Predictions of a model fitted to DFT for known or invented materials.

ML-r2SCAN meta-GGA run on CaNiIn2 (space group Cmcm) finished: phonon-limited resistivity at 300 K = 15.1 μΩ cm
ML-r2SCAN meta-GGA run on PdIn on β-Ga2O3(001) finished: interface energy = 1.38 J/m²
ML-r2SCAN meta-GGA run on a-SiO2/a-HfO2 (oxide layer: 75% Nd + 25% Cs) (remark: a learned potential made the glass; this method failed a lab check; the HfO2 is largely crystalline) finished: threshold shift = -0.897 V
ML-r²SCAN+rVV10 run on amorphous Si94N6 oxynitride with 25% N (remark: a learned potential made the glass) finished: formation energy = -2.34 eV/atom
ML-r2SCAN meta-GGA run on Hf3B (hafnium boride) (space group P6322), (0001) surface plane finished: surface energy = 2.14 J/m²
ML-r²SCAN+rVV10 with HSE06 band edges run on Cu(001) bonded to TiO2-ended BaTiO3(001) finished: electron barrier = -0.03 eV
an ML model of a dielectric-dependent hybrid + SOC run on β-(Al0.75In0.25)2O3/β-(Al0.25Ga0.75)2O3 heterojunction grown on β-AlIn0.25Ga0.75O3(−201) (remark: this method failed a lab check) finished: hole barrier from the first layer into the second = 0.00 eV
ML-r²SCAN+rVV10 run on amorphous (Y2O3)0.56(La2O3)0.44 (remark: a learned potential made the glass) finished: formation energy = -3.73 eV/atom
ML-r2SCAN meta-GGA run on UTa3Si4O16 (space group I41/amd) finished: bulk modulus = 210 GPa
ML-r2SCAN meta-GGA run on O5 Si1 Sr3 (space group P4/ncc) finished: mean lattice thermal conductivity with one isotope of each element at 300 K by the Boltzmann equation in r2SCAN = 1.83 W/(m K)
ML-r2SCAN meta-GGA run on Al2 Ga1 In1 S8 Zn2 (space group Cc) finished: hole mass = 1.90 m_e
ML-r2SCAN meta-GGA run on Au7InPd2 (space group I4/mmm), (101) surface finished: surface energy = 1.00 J/m²